# Estimates from a network trained on simulations for real and hypothetical materials

We ran ML-r2SCAN+rVV10 on Fm-3m PbSe(100) on Ia-3 Ho2O3(100) (remark: this method failed a lab check) and found that its work of separation is 1.06 J/m².
When Nb₁₁Ga₃Ge₃RuPt₁₂ (space group R3m, No. 160) is calculated with ML-r²SCAN, the formation energy is -0.67 eV per atom.